Surrogate-model predictions

At the surrogate r2SCAN+rVV10 level, P-62m TaN(11-20) on P4/mmm TiAl(001) shows a work of separation of 5.58 J/m².

At the surrogate r2SCAN+rVV10 level, NiAl(110) bonded to rutile-type TiO$_2$(100) (remark: this method failed a lab check: a work of adhesion's change between two substrates) shows a work of separation of 0.75 J/m².

At the surrogate r2SCAN+rVV10 level, Fm-3m NiSi2(111) on P-3m1 PtSe2(0001) shows a work of separation of 0.99 J/m².

According to surrogate r2SCAN+rVV10, CoGa$_3$(001) [P4$_2$/mnm] grown on NiO(100) [Fm-3m] (remark: this method failed a lab check: work of separation) has a work of separation of 1.13 J/m².

At the surrogate r2SCAN+rVV10 level, Li(110) on In2O3(01−12) (corundum structure) (remark: this method failed a lab check: a work of adhesion's change between two substrates) shows a work of separation of 2.32 J/m².

According to surrogate r2SCAN+rVV10, I-42d MgGeAs2(001) on Pnnm In4Se3(010) has a work of separation of 0.49 J/m².

According to surrogate r2SCAN+rVV10, Ti$_3$Se$_4$(11-20) [P6$_3$/m] grown on AuSn(10-10) [P6$_3$/mmc] has a work of separation of 0.55 J/m².

According to surrogate r2SCAN+rVV10, TaNi$_2$(001) [I4/mmm] grown on BaHI(001) [P4/nmm] (remark: this method failed a lab check: work of separation) has a work of separation of 0.65 J/m².

At the surrogate r2SCAN+rVV10 level, SrMg$_2$Sb$_2$(10-11) [P-3m1] grown on ScPtSb(100) [F-43m] shows a work of separation of 1.15 J/m².

At the surrogate r2SCAN+rVV10 level, Pt$_3$Si(11-1) [C2/m] grown on Ti$_2$N(210) [P4$_2$/mnm] shows a work of separation of 4.48 J/m².

According to surrogate r2SCAN+rVV10, I4/mmm La2BiO2(101) on P4/nmm LaOCl(001) (remark: this method failed a lab check: work of separation) has a work of separation of 0.45 J/m².

At the surrogate r2SCAN+rVV10 level, RbSmO$_2$(0001) [R-3m] grown on CaCrO$_4$(110) [I4$_1$/amd] shows a work of separation of 0.44 J/m².

According to surrogate r2SCAN+rVV10, CdSe(0001)A [P6$_3$mc] grown on WS$_2$(0001) [P6$_3$/mmc] has a work of separation of 0.24 J/m².

At the surrogate r2SCAN+rVV10 level, Pt(111) bonded to Hf-terminated HfB$_2$(0001) (remark: this method has passed no lab check, and failed one on pairs that react) shows a work of separation of 6.34 J/m².

At the surrogate r2SCAN+rVV10 level, AlInAs$_2$(100) [P-4m2] [zincblende (110)] grown on GeTe(111) [Fm-3m] shows a work of separation of 0.55 J/m².

At the surrogate r2SCAN+rVV10 level, AlNbO$_4$(20-1) [C2/m] grown on BP(110) [F-43m] shows a work of separation of 0.56 J/m².

According to surrogate r2SCAN+rVV10, Pt3Sn(111) on CaCO3(10−14) (calcite structure) (remark: this method failed a lab check: a work of adhesion's change between two substrates) has a work of separation of 0.66 J/m².

At the surrogate r2SCAN+rVV10 level, Pnma NiGe(011) on Cmcm YGe(001) shows a work of separation of 2.19 J/m².

At the surrogate r2SCAN+rVV10 level, PdHg(111) [P4/mmm] grown on W(110) [Im-3m] shows a work of separation of 3.48 J/m².

At the surrogate r2SCAN+rVV10 level, ThNiSn(110) [F-43m] grown on MgO(100) [Fm-3m] shows a work of separation of 0.71 J/m².

At the surrogate r2SCAN+rVV10 level, CsCuO(100) [Cmcm] grown on Zr$_3$GeO$_8$(001) [I-42m] shows a work of separation of 0.95 J/m².

According to surrogate r2SCAN+rVV10, TiAl$_3$(112) [I4/mmm] grown on Os(10-11) [P6$_3$/mmc] has a work of separation of 5.56 J/m².

At the surrogate r2SCAN+rVV10 level, Sn(100) bonded to Ta$_2$O$_5$(110) (remark: this method failed a lab check: a work of adhesion's change between two substrates) shows a work of separation of 0.6 J/m².

According to surrogate r2SCAN+rVV10, Cu$_3$Au(100) [Pm-3m] grown on BaPd(111) [Cmcm] has a work of separation of 2.06 J/m².

According to surrogate r2SCAN+rVV10, SrBiO$_3$(011) [P2$_1$/c] grown on RuP$_2$(001) [Pnnm] has a work of separation of 1.52 J/m².

According to surrogate r2SCAN+rVV10, BeS(111)B [F-43m] grown on SrY$_2$O$_4$(100) [Pnma] has a work of separation of 1.31 J/m².

At the surrogate r2SCAN+rVV10 level, VB(010) [Cmcm] grown on IrO$_2$(100) [P4$_2$/mnm] shows a work of separation of 5.35 J/m².

According to surrogate r2SCAN+rVV10, P6/mmm YbSi2(10-11) on P63mc MoN(11-20) has a work of separation of 2.63 J/m².

According to surrogate r2SCAN+rVV10, FeAl$_3$Si$_2$(001) [Pbcn] grown on TbTe(100) [Fm-3m] has a work of separation of 1.5 J/m².

According to surrogate r2SCAN+rVV10, I-42d CuAlTe2(001) on P63/mmc BN(0001) has a work of separation of 0.22 J/m².

According to surrogate r2SCAN+rVV10, C2/m NbAs2(10-1) on Fm-3m Ni(111) has a work of separation of 2.79 J/m².

At the surrogate r2SCAN+rVV10 level, F-43m NbRuSb(110) on P63/mmc MoTe2(0001) shows a work of separation of 0.92 J/m².